crystal	symmetry	method	absorption cross section per unit volume of a small sphere in water from 400 to 700 nm [μm²/μm³]
Ag1 Mg1 Nb1	P63/mmc, no. 194	ML-r²SCAN	15.4
Cr3 Ir1 Pt4	Pmmm, no. 47	ML-r²SCAN	10.3
Au8 Ca2 Mg2 Pt2 Zn1	Amm2, no. 38	ML-r²SCAN	21.8
Pd4CoPt4	I4/mmm	ML-r²SCAN	12.6
Ru1 Sb3 V12	Pmmm, no. 47	ML-r²SCAN	10.6
Al1 In5 Se3	P63/mcm, no. 193	ML-r²SCAN	13.0
Hf2 Sn1 Y1	Cmcm, no. 63	ML-r²SCAN	16.0
Cd3 Fe1 Mg4 Sr2	P-4m2, no. 115	ML-r²SCAN	24.4